Estimated by a model fitted to DFT

Calculations on Ti occupying one Sn site in the first coordination shell of As occupying one O site in alpha-SnO with estimated HSE06 yield a binding energy (positive if they attract) (As_O(-1) + Ti_Sn(0) + h⁺ → As_O–Ti_Sn(0)) of 0.37 eV.
Calculations on the Cr_i-Li_i pair in bixbyite In2O3 with surrogate HSE06 yield a charge-conserving binding energy for Cr_i(+3) + Li_i(+1) → Cr_i–Li_i(+4) of -0.88 eV.
Calculations on the B_C-S_C complex in 3C-SiC [F-43m] with surrogate HSE06 yield a binding energy with the Fermi level at mid-gap of 0.95 eV.
Calculations on a nearest-neighbor pair of substitutional zinc on the gallium sublattice and hafnium on the gallium site in wurtzite GaN with ML-HSE06 yield a binding energy (positive if they attract) (Hf_Ga(+1) + Zn_Ga(-1) → Hf_Ga–Zn_Ga(0)) of 0.57 eV.
With surrogate HSE06, we obtain for Se on O's site next to interstitial H in α-quartz SiO2 [P3221] a binding energy for Se_O(0) + H_i(-1) → Se_O–H_i(-1) of 0.56 eV.
Calculations on Zr replacing a Ga atom beside I in place of one As atom in zinc-blende GaAs with ML-predicted HSE06 yield a complex binding energy, I_As(+2) + Zr_Ga(+1) → I_As–Zr_Ga(+3) of -0.58 eV.
With estimated HSE06, we obtain for one Sr atom in place of a host Zr atom as a nearest neighbour of Sr at a site normally held by Hf in HfZrO4 [Pc] (an ordered alloy) a binding energy associated with Sr_Hf(+1) + Sr_Zr(0) → Sr_Hf–Sr_Zr(+1) of 0.85 eV.
Calculations on Ge on C's site next to interstitial N in C [Fd-3m] with ML-predicted HSE06 yield a binding energy (positive if they attract) (Ge_C(0) + N_i(+1) → Ge_C–N_i(+1)) of 0.53 eV.
With estimated HSE06, we obtain for Y on Zn's site next to interstitial vanadium (V, which isn't a vacancy) in ZnTe [F-43m] a binding energy (positive if they attract) (Y_Zn(+1) + vanadium_i(-1) → Y_Zn–vanadium_i(0)) of 0.75 eV.
With ML-predicted HSE06, we obtain for a complex of carbon on the hafnium site and a fluorine interstitial in monoclinic HfO2 [P21/c] a binding energy (Fermi level at the conduction band's bottom) of -0.16 eV.
With estimated HSE06, we obtain for a complex of Li substituting for Si and a Mn interstitial in β-Si3N4 an equilibrium binding energy at mid-gap of 3.21 eV.
Calculations on Ge on In's site next to Li on In's site in ZB InP with ML-estimated HSE06 yield a complex binding energy with E_F at the valence band's top of 0.28 eV.
Calculations on the B_Al-C_i pair in wurtzite AlN with surrogate HSE06 yield a binding energy (positive if they attract) (B_Al(0) + C_i(0) → B_Al–C_i(0)) of 1.86 eV.
With ML-estimated HSE06, we obtain for Fe on the Be sublattice and H at an interstitial site on neighbouring sites in wurtzite BeO (remark: shallow levels aren't counted) a -1/-2 ionization level above the VBM of 8.7 eV.
Calculations on Cl on O's site next to Li on Ga's site in β-Ga2O3 with estimated HSE06 yield a complex binding energy for total charge +1 of 1.2 eV.
With ML-r2SCAN, we obtain for Pd in interstitial configuration, q = +2 in ZrSiO4 [I41/amd] (zircon-type) an energy barrier for diffusion (excluding formation) of 0.81 eV.
Calculations on substitutional S on the O site directly beside one Ni atom in place of a host Sc atom in cubic Sc2O3 with ML-estimated HSE06 yield a binding energy (positive if they attract) (Ni_Sc(-3) + S_O(0) → Ni_Sc–S_O(-3)) of 1.31 eV.
Calculations on the -1 state of substitutional Fe on the Mg sublattice diffusing with a Mg vacancy in MgO [Fm-3m] (rock-salt) with ML-r2SCAN yield an energy barrier for diffusion (excluding formation) of 2.25 eV.
With estimated HSE06, we obtain for a nearest-neighbor pair of Sc at a Ti site and N replacing an O atom in anatase TiO2 a binding energy (positive if they attract) (between neutral defects) of 1.19 eV.
With estimated HSE06, we obtain for Ni on Ge's site next to Sb on Ge's site in diamond-cubic Ge [Fd-3m] a binding energy with the Fermi level at the valence band's top of 0.31 eV.
With surrogate HSE06, we obtain for the Be_B-N_As pair in cubic BAs [F-43m] a binding energy (positive if they attract) (Fermi level at the conduction band's bottom) of 0.79 eV.
Calculations on the +5 state of P(i) in zinc-blende CdTe with ML-r2SCAN yield a hopping barrier for long-range diffusion of 1.72 eV.
With surrogate HSE06, we obtain for the 1NN complex of Mo occupying one Zr site with Te substituting for O in monoclinic ZrO2 (remark: shallow levels aren't counted) an energy of the -2/-3 transition above the valence band top of 5.19 eV.
Calculations on a complex of Al substituting for W and substitutional Ti on the W sublattice in 2H-WSe2 with estimated HSE06 (remark: shallow levels aren't counted) yield a transition level above valence band (0/-1) of 0.25 eV.